Machine-learning estimates for materials that may not exist:

With ML-r2SCAN+rVV10 with HSE06 band edges, we obtain for a Pm-3m BaSnO3(100)/I4/mcm BaTe2(112) junction a VBO (film − the substrate) of -2.98 eV. Calculations on a-Si0.65La0.27Sc0.08O1.825 with ML-HSE06 (remark: a learned potential made the glass) yield a predicted bandgap with tail states of 5.80 eV. With ML-r2SCAN, we obtain for amorphous Nb41Si33W26 oxide (remark: a learned potential made the glass) a zero-frequency dielectric constant of 10.1. With an ML model of a dielectric-dependent hybrid + SOC, we obtain for the SrHfO3/KTaO3 heterojunction grown on BiIn0.75Lu0.25O3(001) (remark: this method failed a lab check) a VBO (first layer − the second layer) of -0.44 eV. With ML-r2SCAN, we obtain for a NbRu6In5(111) slab (Cmmm) a surface energy per unit area of 1.88 J m-2. Calculations on ZrTi3Al2 (Pmc21) with ML-r2SCAN yield a ΔE_f of -0.30 eV atom⁻¹. With an ML model of a dielectric-dependent hybrid + SOC, we obtain for the β-Al1.5In0.25Ga0.25O3/β-In0.25Al0.75GaO3 heterojunction grown on β-Al1.5Ga0.5O3(−201) (remark: this method failed a lab check) a VBO (first layer − the second layer) of -0.23 eV. Calculations on a film of crystalline NbAlC2 on HfO2 with ML-r2SCAN (remark: a learned potential made the glass; this method failed a lab check) yield a gate electrode EWF of 3.66 eV. Calculations on a Fr2KBiCl6(111) slab (Fm-3m) with ML-r2SCAN+rVV10 yield a surface energy per unit area of 0.25 J m-2. Calculations on Al36OsSi23 (Pmm2) with ML-r2SCAN yield a rigidity modulus of 56 GPa. Calculations on V5Se8 (C2/m) with ML-r2SCAN, quasi-harmonic to first order yield a r²SCAN orientation-averaged coefficient of linear thermal expansion at room temperature of 12.9 ppm/K. Calculations on an I-4 ZnAl2Te4(100)/P-3m1 Mg3Sb2(10-11) junction with ML-r2SCAN+rVV10 with HSE06 band edges yield a VBO (film − the substrate) of -1.80 eV.